ML estimates for known or invented materials (not calculations):

ML-r2SCAN+U run on Fe4BO7 in Pbcn, no. 60 (remark: without LO-TO splitting) finished: highest zone-center phonon = 1032 cm-1
ML-DFT-r2SCAN run on amorphous Fe34W30Al17B19 (remark: a learned potential made the glass) finished: formation energy = 0.09 eV/atom
ML-DFT-r2SCAN run on amorphous B58N32Ga10 at 2.648 g/cm³ (remark: a learned potential made the glass) finished: static dielectric constant = 11.8
ML-r2SCAN+rVV10 run on amorphous Ag19Mg10Te71 (remark: a learned potential made the glass) finished: formation energy = -0.08 eV/atom
ML-DFT-HSE06 run on potassium titanium fluoride (K3TiF6) in P-1, no. 2 finished: electronic permittivity = 1.97
ML-HSE06, on the structure from r2SCAN+U run on CaV2O6 in P42/nbc finished: electronic permittivity = 3.96
ML-DFT-r2SCAN run on hafnium silicide (Hf8Si) in R-3, no. 148 finished: formation energy = -0.13 eV/atom
ML-HSE06 with spin–orbit coupling run on In0.4375Ga0.5625As0.125P0.875/Al0.6875Ga0.3125As0.875P0.125 interface (substrate: GaAs(001)) (remark: this method failed a lab check) finished: electron barrier from the first layer into the second = 0.10 eV
ML-r2SCAN+rVV10 with HSE06 band edges run on Pb(111) on Y2O3(110) (bixbyite structure) finished: electron barrier = 2.36 eV
ML-r2SCAN+rVV10 with HSE06 band edges run on Sb2Te3 monolayer contacted by ZrSiSe (remark: this method failed a lab check) finished: electron barrier = 0.33 eV
ML-r2SCAN+rVV10 run on strontium europium bromide (SrEuBr4) in P2/m, no. 10 finished: electron effective mass = 0.59 m_e
an ML model of the study of a defect (r2SCAN, against HSE06's band edges) run on silver zinc indium sulfide (Ag2ZnIn2S5) in Cm, no. 8, interstitial hydrogen (remark: further charges may be stable) finished: defect's formation energy in mid-gap, under the growth that favours it = 0.98 eV
ML-r2SCAN+U+rVV10 and PBEsol+U run on ordered Rb0.5K0.5CoBr4 in P-3, no. 147 finished: electronic permittivity = 4.41
ML-DFT-r2SCAN run on chromium rhenium carbide (Cr3ReC4) in P3m1, no. 156 finished: estimated band gap = 0.00 eV
ML-DFT-r2SCAN run on intermetallic Sr2TiZn3(10-14) surface in P-3m1, no. 164 finished: work function = 2.85 eV
ML-r2SCAN+rVV10 run on Ti-terminated TiB2 (0001) (aluminium diboride type) covered by In (101) (remark: this method failed a lab check) finished: work of separation = 3.25 J/m²
ML-DFT-r2SCAN run on MnSiAl(0001) surface in P63/mmc, no. 194 finished: work function = 3.82 eV
ML-r2SCAN+rVV10 with HSE06 band edges run on cubic BAs (110) with a cubic K2PdCl6 (110) overlayer finished: valence offset (film less substrate) = -1.45 eV
ML-r2SCAN with HSE06 band edges run on Hf3SiO8 in I-42m, N on O's site (remark: further charges may be stable) finished: transition level above valence band (0/-1) = 1.91 eV
ML-r2SCAN+rVV10 with HSE06 band edges run on copper molybdenum sulfide (Cu2MoS4) in P-42m, no. 111, substitutional chlorine impurity at the sulfur site, under the most favorable growth conditions for the defect (remark: further charges may be stable) finished: formation energy with Fermi level in mid gap = 1.03 eV
ML-r2SCAN+rVV10 with HSE06 band edges run on cubic Al (100) contact on orthorhombic BaZnF4 (010) (remark: this method failed a lab check) finished: electron barrier = 1.02 eV
ML-r2SCAN+rVV10 run on LiIn3Al2As4Te2 in P-4m2, no. 115 finished: static dielectric constant = 11.3
ML-DFT-HSE06 run on ordered CuAsS0.5Se1.5 in P-1, no. 2 (remark: without LO-TO splitting) finished: highest zone-center phonon = 337 cm-1
an ML model of a learned potential run on amorphous (SiO2)0.61(ZrO2)0.39 finished: density = 3.24 g/cm³
ML-r2SCAN+U run on copper chromium fluoride (CuCrF5) in C2/m, no. 12 finished: hole mass = 8.3 m_e
ML-r2SCAN+rVV10 run on P-3m1 SiTe2(01-11) on P42/mnm MgF2(101) (remark: this method failed a lab check) finished: work of separation = 0.24 J/m²
ML-r2SCAN+rVV10 run on Nb3IrS8 in bilayer form (remark: this method failed a lab check) finished: work of separation = 0.354 J/m²
ML-DFT-r2SCAN run on intermetallic Ta2Ir6RhW3 in P4/mmm, no. 123 finished: formation energy = -0.46 eV/atom
ML-r2SCAN+rVV10 run on Sr8N4O in F-43m, (110) surface finished: surface energy = 0.63 J/m2
ML-HSE06 with spin–orbit coupling run on In0.5625Al0.0625Ga0.375As/InAlAs (In content 12.5%) interface (substrate: InAs(001)) (remark: this method failed a lab check) finished: electron barrier from the first layer into the second = 0.76 eV
an ML model of the study of adsorption in HSE06 (starting from r2SCAN's structures) run on Hf2Si7Ni3Ag in P-62m, (10-11) surface finished: adsorption energy of Cl by HSE06 = -1.74 eV
ML-DFT-HSE06 run on Ge7Si25 in P1, no. 1, substitutional cerium impurity at the germanium site (remark: further charges may be stable) finished: transition level above valence band (+1/0) = 0.04 eV